Machine-learning estimates, not calculations

At the ML-estimated HSE06 level, the Co interstitial carrying total charge +3 in ZrO2 (tetragonal) shows a migration energy of 2.64 eV.
At the surrogate HSE06 level, arsenic substituting for oxygen paired with hafnium replacing an aluminum atom in alpha-Al2O3 shows a binding energy for As_O(-1) + Hf_Al(0) → As_O–Hf_Al(-1) of 0.67 eV.